Estimates for ideal, clean interfaces

According to ML-r2SCAN+rVV10, an YGe(001) [Cmcm]/HfO2(100) [P42/nmc] junction (remark: this method failed a lab check: work of separation) has a work of separation of 1.8 J/m².
According to ML-r2SCAN+rVV10, a ZrSi2(010) [Cmcm]/AcH2(111) [Fm-3m] junction has a work of separation of 2.05 J/m².
According to ML-r2SCAN+rVV10, a BaMoO3(110) [Pm-3m]/SrHBr(001) [P4/nmm] junction (remark: this method failed a lab check: work of separation) has a work of separation of 0.79 J/m².
According to ML-r2SCAN+rVV10, F-43m ScNiBi(110) on Pnma GaO2H(100) has a work of separation of 0.66 J/m².
At the ML-r2SCAN+rVV10 level, a Pd7Se4(010) [P21212]/CuInSe2(101) [I-42d] junction (remark: this method failed a lab check: work of separation) shows a work of separation of 1.19 J/m².
At the ML-r2SCAN+rVV10 level, a NbAs(101) [I41md]/In(110) [I4/mmm] junction shows a work of separation of 1.86 J/m².
According to ML-r2SCAN+rVV10, an AuSn(0001) [P63/mmc]/RbLaS2(0001) [R-3m] junction (remark: this method failed a lab check: work of separation) has a work of separation of 0.87 J/m².
At the ML-r2SCAN+rVV10 level, W(110) on Li3PO4(110) (lithiophosphate structure) (remark: this method failed a lab check: a work of adhesion's change between two substrates) shows a work of separation of 0.6 J/m².
According to ML-r2SCAN+rVV10, Pm-3m AuZn(111) on Fm-3m Au(100) has a work of separation of 2.4 J/m².
At the ML-r2SCAN+rVV10 level, an Os(0001) [P63/mmc]/SrSb2O6(10-11) [P-31m] junction (remark: this method failed a lab check: work of separation) shows a work of separation of 1.71 J/m².
According to ML-r2SCAN+rVV10, a LuPd(110) [Pm-3m]/Rb2PtC2(11-20) [P-3m1] junction (remark: this method failed a lab check: work of separation) has a work of separation of 1.16 J/m².
At the ML-r2SCAN+rVV10 level, a V(110) [Im-3m]/NbIr3(100) [Pm-3m] junction shows a work of separation of 6.29 J/m².
According to ML-r2SCAN+rVV10, Ga(010) on V-ended SrVO3(001) (cubic perovskite structure) (remark: this method has passed no lab check, and failed one on pairs that react) has a work of separation of 0.9 J/m².
At the ML-r2SCAN+rVV10 level, I-42d CuInSe2(110) on Cmc21 Sr2Nb2O7(010) shows a work of separation of 0.67 J/m².
According to ML-r2SCAN+rVV10, a TbHg(111) [Pm-3m]/PtAl(111) [P213] junction has a work of separation of 3.36 J/m².
At the ML-r2SCAN+rVV10 level, I41md NbAs(101) on P6/mmm MgB2(10-11) shows a work of separation of 2.06 J/m².
At the ML-r2SCAN+rVV10 level, a Fe3Al2Si4(010) [Cmcm]/GeTe(11-20) [R3m] junction (remark: this method failed a lab check: work of separation) shows a work of separation of 1.73 J/m².
According to ML-r2SCAN+rVV10, I-42d CuInSe2(101) on P42/mnm MgF2(110) has a work of separation of 0.53 J/m².
According to ML-r2SCAN+rVV10, a TiH2(101) [I4/mmm]/LaAlO3(10-11) [R-3c] junction (remark: this method failed a lab check: work of separation) has a work of separation of 0.87 J/m².
According to ML-r2SCAN+rVV10, P6422 TaSi2(10-10) on P63/mmc Tc(10-11) has a work of separation of 4.93 J/m².
At the ML-r2SCAN+rVV10 level, a NiSi(001) [Pnma]/BeS(110) [F-43m] junction (remark: this method failed a lab check: work of separation) shows a work of separation of 1.34 J/m².
At the ML-r2SCAN+rVV10 level, a NbGa3(001) [I4/mmm]/LaPd3(100) [Pm-3m] junction shows a work of separation of 3.47 J/m².
According to ML-r2SCAN+rVV10, a SrTiO3(100) [Pm-3m]/SnTe(100) [Fm-3m] junction has a work of separation of 0.58 J/m².
At the ML-r2SCAN+rVV10 level, P42/mnm IrO2(100) on I4/mmm In(101) shows a work of separation of 2.44 J/m².
At the ML-r2SCAN+rVV10 level, a V(110)/Li2SiO3(100) stack (remark: this method failed a lab check: a work of adhesion's change between two substrates) shows a work of separation of 0.89 J/m².
According to ML-r2SCAN+rVV10, a ScNi2(110) [Fd-3m]/Ca3PN(110) [Pm-3m] junction (remark: this method failed a lab check: work of separation) has a work of separation of 2.36 J/m².
According to ML-r2SCAN+rVV10, a Pd(110) [Fm-3m]/BaNb4O6(001) [P4/mmm] junction has a work of separation of 1.86 J/m².
At the ML-r2SCAN+rVV10 level, a TaTe2(20-1) [C2/m]/NdCd(111) [Pm-3m] junction shows a work of separation of 1.49 J/m².
At the ML-r2SCAN+rVV10 level, a DyH2(110) [Fm-3m]/Hf3Ge2(110) [P4/mbm] junction shows a work of separation of 2.52 J/m².
According to ML-r2SCAN+rVV10, Cd(0001) on MoO2(−101) (tugarinovite structure) (remark: this method has passed no lab check, and failed one on pairs that react) has a work of separation of 0.63 J/m².
At the ML-r2SCAN+rVV10 level, an AlAs(100) [F-43m]/Th2N2Te(102) [I4/mmm] junction shows a work of separation of 1.33 J/m².
At the ML-r2SCAN+rVV10 level, I4/m CsAgO(110) on Cmc21 Ge2ON2(110) shows a work of separation of 0.99 J/m².